Surrogate-model predictions

Compound, Method, Remark, W_sep [J/m²]
Tl(0001) on CeO2(111) (fluorite structure), ML-r2SCAN+rVV10, this method failed a lab check: a work of adhesion's change between two substrates, 0.7
cubic Ge (111) with a monoclinic La2Si2O7 (001) overlayer, ML-r2SCAN+rVV10, -, 1.1
cubic LiGa (110) with a hexagonal WC (10-10) overlayer, ML-r2SCAN+rVV10, -, 2.5
orthorhombic LaYO3 (100) with an orthorhombic LaInO3 (001) overlayer, ML-r2SCAN+rVV10, -, 2.4
tetragonal NbIr (100) with a cubic TbHg (100) overlayer, ML-r2SCAN+rVV10, -, 3.8
AgMg (110)/TiO2-terminated SrTiO3 (001) interface, ML-r2SCAN+rVV10, this method failed a lab check: a work of adhesion's change between two substrates, 1.3
Cu3Au(111) on SiC(10−10) (4H structure), ML-r2SCAN+rVV10, this method failed its lab check, 2.6
cubic AuZn (111) with an orthorhombic CaAg (001) overlayer, ML-r2SCAN+rVV10, -, 2.3